Surrogate-model predictions

Compound & Theory & Remark & Interface separation energy [J/m^2] \\
\hline
Fm-3m PbSe(100) on I4/mcm Ba3TiS5(001) & surrogate r2SCAN+rVV10 & - & 0.67 \\
Zr$_{5}$Te$_{6}$ (10-11) [P-3m1] on an Ag$_{2}$F (10-10) [P-3m1] substrate & surrogate r2SCAN+rVV10 & - & 1.13 \\
C2/c Ta2O5(100) on P63/mmc WS2(0001) & surrogate r2SCAN+rVV10 & - & 0.4 \\
R-3m As(0001) on P63/mcm Zr5Al3C(10-10) & surrogate r2SCAN+rVV10 & - & 2 \\
RbBr (100) [Fm-3m] on an InGaO$_{3}$ (10-12) [P6$_{3}$/mmc] substrate & surrogate r2SCAN+rVV10 & - & 0.42 \\
NdCd (100) [Pm-3m] on a Hf$_{3}$Ge (100) [P4$_{2}$/n] substrate & surrogate r2SCAN+rVV10 & - & 2.99 \\
Y$_{5}$Ge$_{3}$ (10-10) [P6$_{3}$/mcm] on a TiSi$_{2}$ (010) [Fddd] substrate & surrogate r2SCAN+rVV10 & - & 2.39 \\
P63/mcm Zr5Si3(10-10) on R-3m KHoS2(10-14) & surrogate r2SCAN+rVV10 & this method failed a lab check: work of separation & 1.59 \\